# Predictions of a model fitted to DFT for materials that may not exist (not first-principles results)

amorphous Ge₀.₁₇Si₀.₀₇Te₀.₁₃Se₀.₆₃ / an ML model of a learned potential / density: 4.01 g/cm³
rhombohedral GaCaB₁₄ in R-3 / ML-hybrid DFT (HSE06) / estimated band gap: 0.00 eV
monoclinic BaSr₅Ge₂PtO₁₂ in Pm / ML-DFT (r2SCAN) / mean lattice thermal conductivity with one isotope of each element at 300 K by the Boltzmann equation in r2SCAN: 1.20 W/(m K)
rhombohedral MgS in R3m, Cl_S defect / ML-hybrid DFT (HSE06) (remark: further charges may be stable) / transition level above valence band (+1/0): 4.35 eV
tetragonal Al₁₅GaAg₁₆O₃₂ in I-4 / ML-r²SCAN, quasi-harmonic to first order / mean linear thermal expansion at 300 K by r2SCAN: 4.8 10⁻⁶/K
amorphous scandium aluminum boron magnesium oxynitride (Al/(Sc+Al+B+Mg) = 0.27, B/(Sc+Al+B+Mg) = 0.15, Mg/(Sc+Al+B+Mg) = 0.09, N/(N+O) = 0.46) / ML-r²SCAN+rVV10 (remark: a learned potential made the glass) / Young's modulus: 139 GPa
triclinic GaZn₃AgS₅ in P1, Zn_Ga defect / ML-r²SCAN with HSE06 band edges (remark: further charges may be stable) / transition level above valence band (0/-1): 0.38 eV
monoclinic Ga₃KBr₈ in C2/m / ML-r²SCAN+rVV10 / hole mass: 4.2 m_e
Hf3TaRh8 in R3m, (10-11) surface / ML-DFT (r2SCAN) / surface energy: 2.34 J/m²
monoclinic ONiZn₁₁ in C2/m / ML-DFT (r2SCAN) / plasma frequency: 5.43 eV
Sn(100) coating on orthorhombic perovskite-type NaTaO₃(120) / ML-r²SCAN+rVV10 with HSE06 band edges / electron barrier: -0.07 eV
orthorhombic Nd₂TeS₂ in Pnma, (013) face / ML-DFT (r2SCAN) / surface energy: 0.59 J/m²